Learned estimates of DFT results for possibly hypothetical materials (not simulated directly).

BeMgGe2As4 (I-4)
functional: ML-r²SCAN
vibrational free energy (1000 K): -338 meV/atom